These calculated values have been blurred a little, so none is exact

| formula | case | theory | remark | binding energy for neutral defects (positive means attraction) [eV] |
|---|---|---|---|---|
| diamond cubic silicon | substitutional Al paired with an interstitial C atom | approximate HSE06 | Al_Si–C_i can rearrange into a lower defect | 1.95 |